Values estimated by a neural network for real and hypothetical materials

ML-r2SCAN run on monoclinic Rh2MgCa8 in C2/m, #12 finished: ratio of absorption cross-section to particle volume for a small sphere suspended in water at wavelengths of 400 to 700 nm = 38.6 μm²/μm³
ML-r2SCAN shifted to the HSE06 gap+SOC run on tetragonal Al2Sr2KF11 in I4/mmm, #139 finished: Abbe's number = 116
ML-r2SCAN+rVV10 with HSE06 band edges run on Xe(100)/SnO2(110), fit 2 finished: barrier height for electrons going from SnO2 to Xe = 4.79 eV
ML-r2SCAN run on orthorhombic InPt5Y6 in Immm, #71 finished: Re(ε) at 633 nm = -3.2